Machine-learning estimates, not calculations

1. P4/nmm CaHI(001) on Fm-3m NaBr(100): ML-r2SCAN+rVV10 work of separation 0.3 J/m²
2. Pt2Si(101) [I4/mmm]/Au(111) [Fm-3m] interface: ML-r2SCAN+rVV10 work of separation 2.3 J/m²
3. K2Pt(110) [Fm-3m]/CuInTe2(110) [I-42d] interface: ML-r2SCAN+rVV10 work of separation 0.9 J/m²
4. NbN(10-11) [P-6m2]/GeS(100) [Pnma] interface: ML-r2SCAN+rVV10 (remark: this method failed a lab check: work of separation) work of separation 2.3 J/m²
5. WB2(0001) [P6_3/mmc]/Ba2CaWO6(101) [I4/m] interface: ML-r2SCAN+rVV10 (remark: this method failed a lab check: work of separation) work of separation 0.9 J/m²
6. Ia-3 Dy2O3(110) on R-3m CaCN2(01-12): ML-r2SCAN+rVV10 work of separation 1.2 J/m²
7. CuPd(110) coating on zircon-type YVO4(110): ML-r2SCAN+rVV10 (remark: this method failed a lab check: a work of adhesion's change between two substrates) work of separation 0.8 J/m²
8. CdTe(110) [F-43m]/Ag2SiS3(001) [P2_1/c] interface: ML-r2SCAN+rVV10 work of separation 0.3 J/m²
9. GaP(110) [F-43m]/RbLaO2(0001) [R-3m] interface: ML-r2SCAN+rVV10 work of separation 0.3 J/m²
10. Ti6Ge5(011) [Ibam]/ScPt(110) [Pm-3m] interface: ML-r2SCAN+rVV10 work of separation 2.4 J/m²
11. YbHg(110) [Pm-3m]/Cu3Ge(001) [Pmmn] interface: ML-r2SCAN+rVV10 work of separation 2.3 J/m²
12. Pmmn RuB2(110) on P4/nmm SrHBr(001): ML-r2SCAN+rVV10 (remark: this method failed a lab check: work of separation) work of separation 0.4 J/m²